Task: estimate the ML-r²SCAN+U result for Cr₂Si₃V(PO₄)₆ [P1, No. 1].
Answer: bulk modulus 82 GPa

Q: What does ML-DFT (r2SCAN) give for the Li-Ga-Sn compound LiGa₂Sn [Cmcm, No. 63]?
A: The bulk modulus is 47 GPa.